crystal, functional, result
ZrIr3/N-terminated diamond(100) Schottky contact, ML-DFT (r2SCAN), interfacial energy 3.32 J/m²
amorphous Al76Si15Sr9 oxide, an ML model of a learned potential, ρ_mass 2.98 g/cm³